Provenance: each value below was estimated by a machine-learned model emulating the named method, and none was calculated or measured. Some random noise has been added.

ML-predicted HSE06 | a single Zn interstitial adjacent to interstitial Ta in germanium (remark: all defects neutral) | binding energy | 1.1 eV
Within the ML-predicted HSE06 approximation, the binding energy (cost of moving the two defects far apart, all species neutral) for a single Zn interstitial in the first coordination shell of the Zn interstitial in CeO2 (Fm-3m) takes the value 1.16 eV.
The film-substrate work of separation (including relaxation, with the impurity remaining on the surface where it is more stable) for the Pb(111)/Ta-ended Ta2AlC(0001) (211 MAX structure) boundary decorated with 1.1e15 atoms/cm² of Cl (remark: this method has passed no lab check, and failed one on pairs that react), according to ML-predicted r2SCAN+rVV10, is about 0.41 J/m2.
Note on the interface between Tl(0001) and ζ-Fe2N-type W2C(101) containing 1.3e15 S atoms per square centimetre (remark: this method has passed no lab check, and failed one on pairs that react): interfacial work of separation (both surfaces relaxed, impurity retained by the one that binds it more strongly) with ML-predicted r2SCAN+rVV10 is 0.9 J/m2.
Evaluating the pair dissociation energy (energy needed to split the neutral pair into isolated neutral defects) for H on the Se sublattice paired with one Pd atom in place of a host Mo atom at nearest-neighbour distance in monolayer MoSe2 with ML-predicted HSE06 gives about 1.9 eV.
Estimated binding energy (drop in energy from two distant neutral defects to one neutral pair) for Ru at an interstitial site in the first coordination shell of a substitutional Ag atom in germanium (ML-predicted HSE06): about 1.60 eV.
With exchange and correlation described by ML-predicted r2SCAN, the bulk-to-interface transfer energy (dopant energy at the best interface site minus that in the semiconductor) for a substitutional Bi atom where Ti2Pd3 meets SiGe(110) (remark: an idealized interface) is -1.6 eV.
The ML-predicted HSE06 prediction for the binding energy (drop in energy from two distant neutral defects to one neutral pair) of S on a host lattice site with substitutional Ga on the Ge site as its nearest neighbour in Ge is about 1.50 eV.
The table lists the ML-predicted r2SCAN dopant segregation energy (positive if the dopant prefers the semiconductor interior to every interface site) for Re on Si(111) with O at an interstitial site at the interface (remark: an idealized interface) as about -0.14 eV.
Using ML-predicted r2SCAN+rVV10, we find that the interfacial work of separation for the CuZn(110)-on-MgO(110) (rock salt structure) interface carrying 6.7e14 atoms/cm² of O (remark: this method failed a lab check: a work of adhesion's change between two substrates) is 2.9 J/m².
According to ML-predicted r2SCAN+rVV10, the relaxed work of separation for LaB6(111) (calcium hexaboride structure) coated with Bi(0001), with H at a dose of 6.7e14 cm^-2 at the boundary (remark: this method has passed no lab check, and failed one on pairs that react) equals 0.4 J/m².
With exchange and correlation described by ML-predicted r2SCAN, the interface segregation energy (lowest-energy interface site minus semiconductor bulk site) for one Ti atom in an interstitial position at the Mo3Ge (A15)/Si(111) interface (remark: an idealized interface) is -2.2 eV.
Density functional theory with ML-predicted r2SCAN+rVV10 puts the interfacial work of separation for Rh(111) bonded to MgO(110) (rock salt structure) with 2.4 atoms/nm² of Al in between (remark: this method failed a lab check: a work of adhesion's change between two substrates) at 2.7 J/m².
Based on ML-predicted HSE06, the pairing energy (isolated neutral defects minus neutral pair, positive if bound) for In0.5Ga0.5As, with In and Ga in alternate (001) planes (the real alloy is mostly random) with the P-on-Ga substitution sitting right next to an empty As lattice site is estimated at 2.0 eV.
We report the ML-predicted HSE06 neutral-pair binding energy (positive when the pair is more stable than its separate neutral parts) for one Na atom in place of a host Ti atom with the Hf interstitial as its nearest neighbour in tetragonal SrTiO3 as 8.8 eV.
For O occupying one S site paired with one Li atom in an interstitial position at nearest-neighbour distance in bulk 2H-WS2, we find the ML-predicted HSE06 neutral binding energy (referenced to the two isolated neutral defects, positive if pairing is favoured) to be about 1.0 eV.
